Estimates, from a fitted model

# ML-estimated lattice constant c [Å]; ML-estimated thermal conductivity [W/(m K)]
hexagonal Cd3AsSe4Br (#186) = 9.9 0.61
NbCoPt (P-62m) = 4.31 13.6
tetragonal Co2Se2Cl2O5 (#81) = 9.2 2.01
tetragonal Fe4Mn8Sc (#139) = 5.8 5.5
hexagonal NaNiN (#194) = 8.2 11.1
tetragonal TmSi2Rh2 (#139) = 10.0 27.1
rhombohedral Na2Hf3OF12 (#166) = 20.8 1.94
rhombohedral Nd2GaCoO6 (#148) = 11.8 3.29